## hexagonal Hf$_{2}$GeP (P6$_{3}$/mmc)
ML-r2SCAN meta-GGA results
predicted band gap: 0.00 eV

## tetragonal Cu$_{6}$Ni$_{42}$Ag$_{13}$Pt$_{18}$ (P$\bar{4}$2m)
ML-r2SCAN meta-GGA results
ΔE$_{f}$: 0.00 eV atom⁻¹

## amorphous Hf-Y-Zr-O-N (cation ratio Hf:Y:Zr = 51:43:6, N/(N+O) = 0.22)
ML-r2SCAN+rVV10 results
remark: a learned potential made the glass
mass density ρ$_{m}$: 7.48 g/cm3

## amorphous PZnO$_{x}$ (P:Zn = 74:26)
ML-r2SCAN with HSE06's shift results
remark: a learned potential made the glass; this method failed a lab check
predicted Tauc optical gap: 6.24 eV